Values estimated by a neural network for possibly hypothetical materials (not calculations).

| Crystal | Space group | Case | Theory | Surface energy σ [J m⁻²] |
|---|---|---|---|---|
| (10-11)-oriented Al₂Se₃O₉ surface | P6₃/m, No. 176 | - | ML-r2SCAN meta-GGA | 0.49 |
| (0001)-oriented BiAsO₃ surface | P6₃22, No. 182 | - | ML-r²SCAN+rVV10 | 0.14 |
| TbNi9In2 | P4/mbm | (201) surface | ML-r2SCAN meta-GGA | 1.79 |
| (131)-oriented TiGeO₄ surface | Cmmm, No. 65 | - | ML-r2SCAN meta-GGA | 1.06 |
| (111)-oriented V₃LaO₆ surface | I-42m, No. 121 | - | ML-r2SCAN meta-GGA | 1.16 |
| TiRhPt | P63/mmc | (0001) surface | ML-r2SCAN meta-GGA | 1.73 |
| (331)-oriented Ru₂MnZr surface | Fm-3m, No. 225 | - | ML-r2SCAN meta-GGA | 2.38 |
| (110)-oriented ScY₃P₄ surface | Cmmm, No. 65 | - | ML-r2SCAN meta-GGA | 1.68 |